Surrogate-model predictions

According to surrogate HSE06, B on Si's site next to Cu on Si's site in alpha-quartz SiO2 (P3221) has an E_bind (> 0 is attractive) for (B_Si-Cu_Si)²⁻ formed from B_Si⁻ + Cu_Si⁻ of 0.21 eV.
At the surrogate HSE06 level, the manganese-germanium pair (Mn_Ga–Ge_Ga) in wurtzite GaN (P6₃mc, #186) shows an E_bind (> 0 is attractive) for neutral pair from neutral constituents of 2.12 eV.
According to ML-predicted HSE06, the chlorine-chlorine pair (Clᵢ–Cl_O) in Cu₂O (Pn-3m, #224) has an E_bind (> 0 is attractive) for n-type limit, EF = Ec of -0.11 eV.
According to ML-estimated HSE06, Al on Si's site next to Y on Si's site in diamond cubic Si (Fd-3m) has an E_bind (> 0 is attractive) for (Al_Si-Y_Si)⁰ formed from Al_Si⁻ + Y_Si⁺ of 1.16 eV.
At the ML-predicted HSE06 level, the rhenium-oxygen pair (Re_B–O_N) in hexagonal BN shows an E_bind (> 0 is attractive) for (O_N-Re_B)³⁺ formed from O_N⁺ + Re_B²⁺ of -2.05 eV.
According to surrogate HSE06, Nb on Al's site next to P on O's site in theta-Al2O3 (C2/m) has an E_bind (> 0 is attractive) for (Nb_Al-P_O)⁻ formed from Nb_Al⁰ + P_O⁻ of 0.67 eV.
According to ML-estimated HSE06, Si on Zn's site next to interstitial Cr in wurtzite ZnO (P63mc) has an E_bind (> 0 is attractive) for (Si_Zn-Crᵢ)⁺ formed from Si_Zn²⁺ + Crᵢ⁰ + e⁻ of 0.19 eV.
According to surrogate HSE06, the strontium-copper pair (Sr_Ga–Cu_Ga) in CuAu-I ordered In₀.₅Ga₀.₅As (modeled as an ordered alloy) has an E_bind (> 0 is attractive) for neutral pair from neutral constituents of 0.41 eV.
According to surrogate HSE06, the silicon-magnesium pair (Si_Ga–Mg_In) in InGaZnO₄ (P2/m, #10) (modeled as an ordered alloy) has an E_bind (> 0 is attractive) for EF = Ev + Eg/2 of 0.36 eV.
At the ML-predicted HSE06 level, the fluorine-chlorine pair (F_N–Cl_O) in sinoite (Si₂N₂O) shows an E_bind (> 0 is attractive) for n-type limit, EF = Ec of -0.11 eV.
According to ML-estimated HSE06, the potassium-bismuth pair (Kᵢ–Bi_Si) in 4H-SiC has an E_bind (> 0 is attractive) for (Bi_Si-Kᵢ)²⁺ formed from Bi_Si⁺ + Kᵢ⁺ of -0.33 eV.
At the ML-predicted HSE06 level, Cu on Zr's site next to Nb on Zr's site in monoclinic ZrO2 (P21/c) shows an E_bind (> 0 is attractive) for (Cu_Zr-Nb_Zr)³⁻ formed from Cu_Zr³⁻ + Nb_Zr⁰ of 0.24 eV.
At the surrogate HSE06 level, the silicon-manganese pair (Si_Hf–Mn_Hf) in ferroelectric orthorhombic HfO₂ shows an E_bind (> 0 is attractive) for (Mn_Hf-Si_Hf)⁺ formed from Mn_Hf⁺ + Si_Hf⁰ of 0.53 eV.
At the surrogate HSE06 level, Y on Mo's site next to a vacancy of S in 2H-MoS2 (P63/mmc) shows an E_bind (> 0 is attractive) for (Y_Mo-Vac_S)⁻ formed from Y_Mo⁻ + Vac_S⁰ of 0.53 eV.
At the ML-estimated HSE06 level, F on O's site next to interstitial Na in rutile GeO2 (P42/mnm) shows an E_bind (> 0 is attractive) for (F_O-Naᵢ)²⁺ formed from F_O⁺ + Naᵢ⁺ of -0.3 eV.
According to ML-estimated HSE06, the sodium-lithium pair (Naᵢ–Liᵢ) in c-BAs has an E_bind (> 0 is attractive) for p-type limit, EF = Ev of -0.26 eV.
At the estimated HSE06 level, the tungsten-gallium pair (W_Ga–Ga_O) in beta-Ga₂O₃ (C2/m, #12) shows an E_bind (> 0 is attractive) for n-type limit, EF = Ec of 1.46 eV.
At the ML-HSE06 level, interstitial C next to interstitial Li in rutile SnO2 (P42/mnm) shows an E_bind (> 0 is attractive) for (Cᵢ-Liᵢ)⁵⁺ formed from Cᵢ⁴⁺ + Liᵢ⁺ of -1.09 eV.
At the ML-predicted HSE06 level, the scandium-iron pair (Sc_Al–Fe_Al) in wurtzite AlN (P6₃mc, #186) shows an E_bind (> 0 is attractive) for (Fe_Al-Sc_Al)⁰ formed from Fe_Al⁰ + Sc_Al⁰ of 0.05 eV.
At the estimated HSE06 level, the vanadium interstitial adjacent to a calcium interstitial in cubic CaF₂ shows an E_bind (> 0 is attractive) for (Caᵢ-vanadiumᵢ)⁻ formed from Caᵢ⁰ + vanadiumᵢ⁻ of 0.8 eV.
At the surrogate HSE06 level, S on O's site next to Si on In's site in bixbyite In2O3 (Ia-3) shows an E_bind (> 0 is attractive) for EF = Ev + Eg/2 of 0.49 eV.
According to ML-HSE06, Ba on In's site next to interstitial Mn in zinc-blende InP (F-43m) has an E_bind (> 0 is attractive) for (Ba_In-Mnᵢ)⁺ formed from Ba_In⁻ + Mnᵢ²⁺ of 0.91 eV.
According to surrogate HSE06, the titanium-tantalum pair (Ti_W–Ta_W) in 2H-WSe₂ (P6₃/mmc, #194) has an E_bind (> 0 is attractive) for neutral pair from neutral constituents of 0.09 eV.
At the ML-predicted HSE06 level, the niobium-niobium pair (Nb_W–Nb_W) in 2H-WS₂ (P6₃/mmc, #194) shows an E_bind (> 0 is attractive) for (Nb_W-Nb_W)²⁻ formed from Nb_W⁻ + Nb_W⁻ of -0.63 eV.